Estimates, from a fitted model

# ML-estimated bandgap [electronvolts]; ML-estimated bulk modulus K [GPa]; ML-estimated Debye temperature [K]; ML-estimated atomic volume [Å³]
B2HfTeO6 is 4.0, 86, 385, 12.71
Co2.6Al0.4O4 is 1.7, 231, 573, 9.20
Zr1.81Ti0.05CuS4 is 1.1, 93, 298, 20.3
CdCo2O4 (space group Fd-3m) is 1.7, 213, 437, 10.41
KLaGeSe4 is 2.5, 21.9, 177, 29.7
Cd0.45Hg0.55Te is 0.36, 39.9, 143, 33.7
Rb2PtI5.88Br0.12 is 1.3, 14.6, 111, 39.0
TlBi0.06Pr0.94Te2 is 0.8, 30.4, 152, 34.6
CsTi1.35W0.65O6 is 3.2, 86, 353, 15.10
TaNa4N3 is 2.2, 52, 348, 15.82
Na4PbCl6 is 4.3, 21.2, 214, 25.2
CdCu2GeSe3.59S0.41 is 1.4, 65, 236, 22.7
BaLi2SiS4 is 4.2, 44.6, 315, 21.6
V2SbS1.53Se0.47I3 is 1.0, 28.6, 169, 27.5
Ag3VS4 is 1.3, 30.9, 178, 23.5
Sr1.88Ca0.12Ge (space group Pnma, orthorhombic) is 0.9, 32.7, 231, 33.5
Pr2CdTe4 is 1.1, 43.0, 168, 34.2
Na3Li2Y3Te7 is 1.7, 27.8, 196, 29.9
Pb0.376Zn0.024Ca0.3Sr0.3CrO4 (space group I41/a, tetragonal) is 2.3, 80, 331, 13.84
MnGeTe3 is 0.54, 32.1, 177, 28.5
Tl4NiGe2O7 is 2.7, 47.0, 208, 17.47
GeSbTe3 is 0.43, 35.5, 174, 31.3
Al2Ag2Sb2S3Cl8 is 2.7, 15.3, 159, 26.6
AgAl0.9Ga0.1Te2 is 2.1, 43.6, 185, 29.6